Learned estimates of DFT results for real and hypothetical materials (not first-principles results).

Formula, Space group, Method, Highest Γ-point LO phonon wavenumber [cm-1]
Sr2HClO, No. 2, ML-r2SCAN+rVV10, 1031
BaBiAgSe3, Cmcm, ML-r2SCAN+rVV10, 177